Estimates for ideal, clean interfaces

At the ML-r2SCAN+rVV10 level, a Zr9S2(001)/Nb2B3(010) junction shows a W_sep of 4.06 J m⁻².

At the ML-r2SCAN+rVV10 level, an In(101)/TaVO5(010) junction (remark: this method failed a lab check: work of separation) shows a W_sep of 0.63 J m⁻².

At the ML-r2SCAN+rVV10 level, Im-3m Cr(110) on I4/mcm Hf2Si(211) shows a W_sep of 3.59 J m⁻².

At the ML-r2SCAN+rVV10 level, an Ir(110)/FeRh(110) junction shows a W_sep of 5.23 J m⁻².